Estimates, from a fitted model

Table. ML-estimated total thermal conductivity [W/(cm K)].
BeAl1.96Cr0.04O4: 0.25
TiCoZn: 0.19
Cu0.75Ag0.12Na0.08InTe2: 0.015
P1.4As0.6 (R3m): 0.10
NaY3GeS7: 0.012
PrCo2Sb2: 0.12
CoAs2.9P0.1: 0.11
Ga5AgO8: 0.056
Be2SiGeAs4 (I-4): 0.29
Cs3As2Br9: 0.0036
ZnO0.98S0.02: 0.25
Be5CaSe6 (C2/m): 0.051
Sc0.96Gd1.04Ge2O7: 0.034
ZnP: 0.031
KBaF3: 0.024
Sr6SeS5: 0.055